The numbers that follow are not calculations or measurements: all are machine-learned estimates of what the specified method would give. Some random noise has been added.

The relaxed separation work (lower of the values for leaving the impurity on the film or on the substrate) obtained with ML-DFT (r2SCAN) for the zinc(0001)/ζ-Fe2N-type ditungsten carbide (101) junction incorporating 5.9 magnesium atoms per square nanometre (remark: not checked against measurements) is 1.8 J m⁻².
Checked the ML-r2SCAN+rVV10 work of separation for a film of copper(001) on MnP-type nickel monosilicide (011) with fluorine at a coverage of 2/3 ML at the interface (remark: this method has passed no lab check, and failed one on pairs that react) and got 0.38 J m⁻².
In the ML-r2SCAN+rVV10 description of gallium(010) in contact with zirconia(110) (polar orthorhombic hafnia type) across an interface containing 1.8 nitrogen atoms per square nanometre (remark: this method failed a lab check: a work of adhesion's change between two substrates), the relaxed separation work (lower of the values for leaving the impurity on the film or on the substrate) is 1.1 J m⁻².
The ML-r2SCAN+rVV10 prediction for the relaxed adhesion energy (work per area to split the interface, minimized over which surface keeps the impurity) of the iron(110)/MnP-type nickel germanide (210) interface after the addition of 4.0 oxygen atoms per square nanometre (remark: this method has passed no lab check, and failed one on pairs that react) is 2.2 J m⁻².
Entry for the interface between indium(101) and hafnium oxide (100) (polar orthorhombic hafnia type) containing oxygen at 1/2 monolayer coverage (remark: this method failed a lab check: a work of adhesion's change between two substrates): ML-r2SCAN+rVV10 relaxed work of separation = about 1.6 J m⁻².
We report the ML-DFT (r2SCAN) relaxed film-substrate work of separation for molybdenum(110) on pseudobrookite-type tantalum(V) nitride (110) with fluorine at 1.8 atoms per nm² trapped beneath the film (remark: not checked against measurements) as 1.9 J m⁻².
Using ML-r2SCAN+rVV10, we find that the relaxed separation energy per unit area for CrB-type vanadium monoboride (101) covered first with 13.3 atoms/nm² of hydrogen and then with nickel monoaluminide (110) (remark: this method has passed no lab check, and failed one on pairs that react) is 1.66 J m⁻².
This section concerns an interface holding oxygen at 0.56 monolayer coverage between aluminum(111) and Ti-terminated aluminium diboride-type titanium diboride (0001) (remark: not checked against measurements), whose relaxed film-substrate work of separation in ML-DFT (r2SCAN) is 1.9 J m⁻².
The value we adopt for the ML-r2SCAN+rVV10 interfacial work of separation of an overlayer of cadmium(0001) on TiO2-terminated cubic perovskite-type barium titanate (001) with chromium at 5.3 atoms per nm² at the buried interface (remark: this method failed a lab check: a work of adhesion's change between two substrates) is 1.62 J m⁻².
For bismuth(0001) deposited over silicon at an areal density of 10.3 nm^-2 on zirconia(101) (tetragonal zirconia type) (remark: not checked against measurements), the film-substrate work of separation (including relaxation, with the impurity remaining on the surface where it is more stable) expected from ML-DFT (r2SCAN) is 0.5 J m⁻².
The ML-DFT (r2SCAN) value of the interfacial work of separation for an overlayer of silver(001) on molybdenum disilicide-type tungsten disilicide (001) with 7.6 atoms/nm² of nitrogen at the buried interface (remark: not checked against measurements) is about 1.12 J m⁻².
Using ML-DFT (r2SCAN), we find that the work of separation (relaxed separated slabs minus the joined interface, per unit area, with the impurity on its preferred side) for platinum(111) bonded to hafnium oxide (1̄11) (baddeleyite type) with aluminum impurities at 4.6e14 cm⁻² in between (remark: not checked against measurements) is about 1.19 J m⁻².
The ML-DFT (r2SCAN) functional places the relaxed adhesion energy (work per area to split the interface, minimized over which surface keeps the impurity) for molybdenum(110) bonded to silica(0001) (quartz type) with 7.3e14 nitrogen atoms per square centimetre in between (remark: not checked against measurements) at 0.1 J m⁻².
Applied to a film of silver(001) on Ti-terminated 211 MAX-type Ti₂SC(0001) with 1 ML of silicon at the interface (remark: not checked against measurements), ML-DFT (r2SCAN) gives the relaxed work of separation (cost per unit area of detaching the film, with the impurity on the more favourable face) as 1.9 J m⁻².
